Rough figures, taken from calculations and perturbed at random

α-GaN, Al on the Ga sublattice with one Li atom in place of a host Ga atom as its nearest neighbour | approximate HSE06 | 0/-1 level, VBM-referenced 0.67 eV
α-Al2O3, complex of Zr substituting for Al and Zr in place of one Al atom | approximate HSE06 | 0/-1 level relative to the VBM 6.93 eV
4H-SiC (space group P63mc), interstitial C | approximate HSE06 | thermodynamic charge transition level (0/-1) from the valence band 2.3 eV